amorphous Al34.2La8.5O43.5N13.7
functional: ML-r²SCAN
remark: a learned potential made the glass
static relative permittivity: 13

amorphous Sn27Si6.3O66.7
functional: ML-r²SCAN
remark: a learned potential made the glass
static relative permittivity: 13

amorphous Sr31.2Ta11.5O51.5N5.7
functional: ML-r²SCAN
remark: a learned potential made the glass
static relative permittivity: 14

amorphous InGeSe (atomic ratio In:Ge:Se = 15:20:65)
functional: ML-r²SCAN
remark: a learned potential made the glass
static relative permittivity: 12

amorphous Sn22.8In6.9Ge4.8O65.5
functional: ML-r²SCAN
remark: a learned potential made the glass
static relative permittivity: 14

amorphous Ba34Mg18.3O38.1N9.5
functional: ML-r²SCAN
remark: a learned potential made the glass
static relative permittivity: 18

amorphous Zr69Sb19Ca7Ta5 oxide
functional: ML-r²SCAN
remark: a learned potential made the glass
static relative permittivity: 20

amorphous B18.2Y13.9Si3.9Zr2.7O61.3
functional: ML-r²SCAN
remark: a learned potential made the glass
static relative permittivity: 10

amorphous Sr31.6Ta10.5O57.9
functional: ML-r²SCAN
remark: a learned potential made the glass
static relative permittivity: 14

amorphous Si34.9Al6.6O15.8N42.7
functional: ML-r²SCAN
remark: a learned potential made the glass
static relative permittivity: 8

amorphous Al37Ga33Cr30 oxide
functional: ML-r²SCAN
remark: a learned potential made the glass
static relative permittivity: 11

amorphous Sn10.8Hf9.6W6.7In4.8O68.1
functional: ML-r²SCAN
remark: a learned potential made the glass
static relative permittivity: 15